{"compound": "W-Ga compound W2Ga", "space_group": "P4/nmm, #129", "method": "ML-r²SCAN", "ΔE_f [eV/atom]": 0.1}
{"compound": "mercury cerium selenide (HgCeSe2)", "space_group": "Fd-3m, #227", "method": "ML-HSE06+D3", "ΔE_f [eV/atom]": -1.3}
{"compound": "indium gallium antimonide (InGa2Sb3)", "space_group": "Pmmm, #47", "method": "ML-r2SCAN+rVV10", "ΔE_f [eV/atom]": -0.1}
{"compound": "calcium zirconium vanadium oxide (CaZrV2O8)", "space_group": "I-4m2, #119", "method": "ML-r²SCAN", "ΔE_f [eV/atom]": -3.1}
{"compound": "lithium thioindate", "space_group": "R-3m, #166", "method": "ML-r2SCAN+rVV10", "ΔE_f [eV/atom]": -1.1}
{"compound": "Ga4B4Mo6W", "space_group": "Amm2, #38", "method": "ML-r²SCAN", "ΔE_f [eV/atom]": -0.3}
{"compound": "PuRh3B2", "space_group": "P6/mmm", "method": "ML-r²SCAN", "ΔE_f [eV/atom]": -0.7}
{"compound": "BaSr7La8Al8Ti8O48", "space_group": "F-43m, #216", "method": "ML-PBE0", "ΔE_f [eV/atom]": -3.3}